These calculated values have been blurred a little, so none is exact.

Approximate DFT-r2SCAN | the Ge_Si–C_O center in α-quartz silica (P3221) (remark: C_O–Ge_Si can rearrange into a lower defect) | charge-state transition level (−1/−2) referenced to the VBM | about 4.5 eV
The approximate DFT-HSE06 data give the charge-state transition level (0/−1) referenced to the VBM for the La_Zr–Cl_O center in baddeleyite (zirconia) as about 5.16 eV.
For the H_i–B_Ga center in gallium arsenide (GaAs), the charge-state transition level (0/−1) referenced to the VBM at the approximate DFT-HSE06 level of theory is 0.19 eV.
Question: For N on O's site in HfO2 (Pca21), what is the charge-state transition level (+2/+1) referenced to the VBM in approximate DFT-HSE06? Answer: about 1.32 eV.
For a vacancy of Al next to a vacancy of O in θ-Al2O3 (C2/m), the charge-state transition level (−2/−3) referenced to the VBM at the approximate PBE0 level of theory is 5.64 eV.
